{"formula": "TiGe2 (010) [Fddd] contact to GaP (110) [F-43m]", "xc": "ML-r2SCAN+rVV10 with HSE06 band edges", "remark": "this method failed a lab check", "n-type barrier height [eV]": 1.19}
{"formula": "Ta2Te3 (20-1) [C2/m] contact to InGaO3 (0001) [P63/mmc]", "xc": "ML-r2SCAN+rVV10 with HSE06 band edges", "remark": "this method failed a lab check", "n-type barrier height [eV]": 0.25}
{"formula": "SiTe2 (01-11) [P-3m1] contact to CaS (100) [Fm-3m], coincidence cell 2", "xc": "ML-r2SCAN+rVV10 with HSE06 band edges", "remark": "this method failed a lab check", "n-type barrier height [eV]": 2.59}
{"formula": "MoO2 (010) [P21/c] contact to SiO2 (100) [I-42d]", "xc": "ML-r2SCAN+rVV10 with HSE06 band edges", "remark": "this method failed a lab check", "n-type barrier height [eV]": 3.56}
{"formula": "Au (111) [Fm-3m] contact to AlAs (110) [F-43m]", "xc": "ML-r2SCAN+rVV10 with HSE06 band edges", "remark": "this method failed a lab check", "n-type barrier height [eV]": 1.00}
{"formula": "ZrRh3 (100) [Pm-3m] contact to ZnGa2Se4 (100) [I-4]", "xc": "ML-r2SCAN+rVV10 with HSE06 band edges", "remark": "this method failed a lab check", "n-type barrier height [eV]": 1.46}
{"formula": "P6222 NbGe2(0001) on I-42d SiO2(101)", "xc": "ML-r2SCAN+rVV10 with HSE06 band edges", "remark": "this method failed a lab check", "n-type barrier height [eV]": 3.48}
{"formula": "ThSe (100) [Fm-3m] contact to HfSiO4 (100) [I41/amd]", "xc": "ML-r2SCAN+rVV10 with HSE06 band edges", "remark": "this method failed a lab check", "n-type barrier height [eV]": 1.57}
{"formula": "TaN (10-10) [P-62m] contact to InGaP2 (100) [P-4m2] [zincblende (110)]", "xc": "ML-r2SCAN+rVV10 with HSE06 band edges", "remark": "this method failed a lab check", "n-type barrier height [eV]": 0.84}
{"formula": "W (110) [Pm-3n] contact to Cu3TaSe4 (110) [P-43m]", "xc": "ML-r2SCAN+rVV10 with HSE06 band edges", "remark": "this method failed a lab check", "n-type barrier height [eV]": 1.06}
{"formula": "LaNi2 (111) [Fd-3m] contact to SrZrN2 (10-14) [R-3m]", "xc": "ML-r2SCAN+rVV10 with HSE06 band edges", "remark": "this method failed a lab check", "n-type barrier height [eV]": -0.23}
{"formula": "TiAlN2 (001) [P4/mmm] [rock salt (100)] contact to GaAsO4 (01-12) [P3121]", "xc": "ML-r2SCAN+rVV10 with HSE06 band edges", "remark": "this method failed a lab check", "n-type barrier height [eV]": 0.74}
{"formula": "NbAs (103) [I41md] contact to TaON (111) [P21/c]", "xc": "ML-r2SCAN+rVV10 with HSE06 band edges", "remark": "this method failed a lab check", "n-type barrier height [eV]": 0.50}
{"formula": "P-3m1 NiTe2(0001) on P63mc AlN(10-10)", "xc": "ML-r2SCAN+rVV10 with HSE06 band edges", "remark": "this method failed a lab check", "n-type barrier height [eV]": 3.32}
{"formula": "Ir4Si5 (100) [P21/m] contact to AlN (10-10) [P63mc]", "xc": "ML-r2SCAN+rVV10 with HSE06 band edges", "remark": "this method failed a lab check", "n-type barrier height [eV]": 2.67}
{"formula": "CuAu3 (111) [Pm-3m] contact to Pr2O2S (01-11) [P-3m1], coincidence cell 2", "xc": "ML-r2SCAN+rVV10 with HSE06 band edges", "remark": "this method failed a lab check; 4f levels left out", "n-type barrier height [eV]": 1.84}
{"formula": "Pm-3m Ti3AlC(100) on I-42m Cu2HgGeS4(001)", "xc": "ML-r2SCAN+rVV10 with HSE06 band edges", "remark": "this method failed a lab check", "n-type barrier height [eV]": 0.46}
{"formula": "LaSn3 (110) [Pm-3m] contact to Ga2Te5 (101) [I4/m]", "xc": "ML-r2SCAN+rVV10 with HSE06 band edges", "remark": "this method failed a lab check", "n-type barrier height [eV]": 0.51}
{"formula": "Hf2Si (101) [I4/mcm] contact to PbTiO3 (100) [P4mm]", "xc": "ML-r2SCAN+rVV10 with HSE06 band edges", "remark": "this method failed a lab check", "n-type barrier height [eV]": 0.34}
{"formula": "YB12 (111) [Fm-3m] contact to Pb2O3 (10-1) [P21/c]", "xc": "ML-r2SCAN+rVV10 with HSE06 band edges", "remark": "this method failed a lab check", "n-type barrier height [eV]": 0.49}
{"formula": "Pt3Ge (101) [I4/mcm] contact to Al2O3 (11-23) [R-3c]", "xc": "ML-r2SCAN+rVV10 with HSE06 band edges", "remark": "this method failed a lab check", "n-type barrier height [eV]": 4.97}
{"formula": "Zr2InN (0001) [P63/mmc] contact to BeO (10-10) [P63mc]", "xc": "ML-r2SCAN+rVV10 with HSE06 band edges", "remark": "this method failed a lab check", "n-type barrier height [eV]": 4.64}
{"formula": "I4/mcm Mo5Ge3(110) on R-3m SrNiF6(11-20)", "xc": "ML-r2SCAN+rVV10 with HSE06 band edges", "remark": "this method failed a lab check", "n-type barrier height [eV]": 0.49}
{"formula": "ZrSi2 (021) [Cmcm] contact to LaAlO3 (11-20) [R-3c]", "xc": "ML-r2SCAN+rVV10 with HSE06 band edges", "remark": "this method failed a lab check", "n-type barrier height [eV]": 1.16}
{"formula": "MoP2 (111) [Cmc21] contact to MgF2 (100) [P42/mnm]", "xc": "ML-r2SCAN+rVV10 with HSE06 band edges", "remark": "this method failed a lab check", "n-type barrier height [eV]": 3.02}
{"formula": "CuAl (001) [C2/m] contact to ZnGa2O4 (100) [Fd-3m]", "xc": "ML-r2SCAN+rVV10 with HSE06 band edges", "remark": "this method failed a lab check", "n-type barrier height [eV]": 0.56}
{"formula": "IrGe (101) [Pnma] contact to Sb2Te3 (0001) [R-3m]", "xc": "ML-r2SCAN+rVV10 with HSE06 band edges", "remark": "this method failed a lab check", "n-type barrier height [eV]": -0.07}
{"formula": "P4/mmm TiAl(001) on I-42d CuGaS2(101)", "xc": "ML-r2SCAN+rVV10 with HSE06 band edges", "remark": "this method failed a lab check", "n-type barrier height [eV]": 1.00}
{"formula": "Ni (100) [Fm-3m] contact to Sr2NI (10-14) [R-3m], coincidence cell 2", "xc": "ML-r2SCAN+rVV10 with HSE06 band edges", "remark": "this method failed a lab check", "n-type barrier height [eV]": 1.25}
{"formula": "P-3m1 Ti2O(10-10) on P63mc InN(10-10)", "xc": "ML-r2SCAN+rVV10 with HSE06 band edges", "remark": "this method failed a lab check", "n-type barrier height [eV]": -0.87}
{"formula": "YZn (110) [Pm-3m] contact to YCuS2 (100) [Pnma], coincidence cell 2", "xc": "ML-r2SCAN+rVV10 with HSE06 band edges", "remark": "this method failed a lab check", "n-type barrier height [eV]": 0.46}
{"formula": "Mo2N (100) [I41/amd] contact to Au2O3 (110) [Fdd2]", "xc": "ML-r2SCAN+rVV10 with HSE06 band edges", "remark": "this method failed a lab check", "n-type barrier height [eV]": 1.37}